Calculated results with some random noise added

When an interstitial F atom in the first coordination shell of Ge substituting for Si in diamond cubic Si (Fd-3m) is calculated with approximate HSE06, the charge-neutral pair binding energy is -0.12 eV.